A fitted model's guesses for possibly hypothetical materials (not calculations).

We ran ML-HSE06 on the (0001) facet of Mn$_{2}$Li$_{2}$O$_{3}$ (R-3m, No. 166) (from the bulk band edges) and found that its ionization potential is 3.24 eV.

We ran ML-r2SCAN on Rh$_{7}$In$_{13}$AlY$_{2}$ (P-1, No. 2) and found that its energy of formation is -0.52 eV per atom.